Machine-learning estimates, not calculations

gallium nitride, titanium-yttrium pair (Ti$_{\mathrm{Ga}}$–Y$_{\mathrm{Ga}}$) | ML-predicted HSE06 (remark: shallow levels aren't counted) | transition level above valence band (+1/0): 2.89 eV